Estimates from a network trained on simulations for known or invented materials (not first-principles results):

[ML-r²SCAN] SiO2/HfO2 (amorphous, oxide dipole layer with Mg/Y = 75/25) (remark: a learned potential made the glass; this method failed a lab check; the HfO2 is largely crystalline): Vth shift = -0.366 V
[ML-r²SCAN] TaRh8 [I4/mmm], (110)-oriented surface: workfunction = 4.81 eV
[ML-r²SCAN] BaFeAu [Imma]: bulk modulus K = 53 GPa
[ML-HSE06 with spin–orbit coupling] In0.125Ga0.875As0.4375Sb0.5625/In0.5625Ga0.4375As on InAs(001) (remark: this method failed a lab check): hole barrier from In0.125Ga0.875As0.4375Sb0.5625 into In0.5625Ga0.4375As = 0.31 eV
[ML-r2SCAN+rVV10] ML WSi2N4 contacted by NbN(100): unrelaxed work of adhesion = 0.57 J/m2
[ML-r²SCAN] crystalline NiSn electrode on a-ZrO2 (remark: a learned potential made the glass; this method failed a lab check): effective workfunction Φ_eff = 4.33 eV
[ML-r²SCAN] Pd3AgGe [P-1]: shear modulus of elasticity = 31.8 GPa
[ML-HSE06 with spin–orbit coupling] InAs0.75P0.25/Al0.375Ga0.625As0.3125Sb0.6875 on InP(001) (remark: this method failed a lab check): electron barrier from InAs0.75P0.25 into Al0.375Ga0.625As0.3125Sb0.6875 = 1.00 eV
[ML-HSE] Ca2LuRuO6 [P21/c]: estimated bandgap = 2.39 eV
[ML-r²SCAN] beta-W, selenium dissolved at low concentration: enthalpy of solution from the pure element = 2.69 eV
[ML-r²SCAN] DyAlGe [Cmcm]: plasma energy = 4.22 eV
[ML-GGA-PBEsol] TiBe2C3 [Immm], (010) surface: surface energy = 1.49 J/m2
[ML-r²SCAN] interface between YNi3 and 3C-SiC(110): interfacial energy γ = 1.59 J/m2
[an ML model of the study of a defect (r2SCAN+rVV10, against HSE06's band edges)] Al2BiP [I-42d], Si substituting for Al (remark: further charges may be stable): ΔEf of the defect at midgap under optimal growth conditions for its formation = 0.95 eV
[ML-r2SCAN+rVV10 with HSE06 band edges] ML WSSe (S side down) contacted by Ti2CCl2 (remark: this method failed a lab check): electron Schottky barrier = 0.72 eV
[ML-r²SCAN] Th4Zr3MoTe4 [C2/m]: shear modulus of elasticity = 36.3 GPa
[ML-r²SCAN] Zr2Nb9InMo12 [R-3]: plasma energy = 4.76 eV
[ML-r2SCAN+rVV10 with HSE06 band edges] CaHCl(001)/KO(010): hole barrier from CaHCl into KO = -3.37 eV
[ML-r²SCAN] YCuIn4 [R3m]: bulk modulus K = 64 GPa
[ML-r2SCAN+rVV10] TeP2S6 [R3], (0001) surface: surface energy = 0.13 J/m2
[ML-r2SCAN+rVV10] Ca16Sc7ReAs16 [P1]: bulk modulus K = 54 GPa
[ML-r2SCAN+rVV10 with HSE06 band edges] Sb(0001) on Ba2OTe(001) (remark: this method failed a lab check): electron Schottky barrier = 1.69 eV
[an ML model of a dielectric-dependent hybrid with spin–orbit coupling] β-Al0.5In0.25Ga1.25O3/β-(AlxGa1−x)2O3 (x = 0.375), strained to β-Al0.25In0.5Ga1.25O3 (010) (remark: this method failed a lab check): hole barrier from β-Al0.5In0.25Ga1.25O3 into β-Al0.75Ga1.25O3 = 0.05 eV
[ML-HSE06 with spin–orbit coupling] ZnxCd1−xSe (x = 0.3125)/InAs1−xPx (x = 0.375), strained to GaAs (110) (remark: this method failed a lab check): hole barrier from Zn0.3125Cd0.6875Se into InAs0.625P0.375 = -0.79 eV
[ML-DD-RSH-CAM with spin-orbit coupling] Zn3Al7Si3N13 [P63]: estimated bandgap = 5.60 eV
[ML-r2SCAN+rVV10] Pt(111)/Si-terminated Mo5Si3(110) (remark: this method failed a lab check): interfacial work of separation = 4.17 J/m2
[ML-r2SCAN+rVV10] RbLiCdTe2 [I-4m2]: direction-averaged phonon thermal conductivity of the isotopically pure crystal at 300 K from the Boltzmann transport equation with r2SCAN = 1.07 W/mK
[ML-r2SCAN+rVV10 with HSE06 band edges] ordered Cd0.75Zn0.25Te [P-43m], Pt substituting for Zn (remark: further charges may be stable): (+1/0) charge transition level above the VBM = 0.19 eV
[ML-r2SCAN+rVV10] Al5As3S3 [I212121] (remark: without LO-TO splitting): highest optical phonon frequency at Γ = 469 cm^-1
[ML-BEEF-vdW, on RPBE's structures] La2HoTi3Ge3 [Cmcm], (150)-oriented surface: adsorption energy ΔE_H calculated with the BEEF-vdW functional = -0.99 eV
[ML-GGA-PBEsol] BaDy2PdO5 [P4/mbm]: bulk modulus K = 145 GPa
[ML-r²SCAN] CsZn2GaTe4 [I-4], temperature: 300: direction-averaged phonon thermal conductivity of the isotopically pure crystal at 300 K from the Boltzmann transport equation with r2SCAN = 1.31 W/mK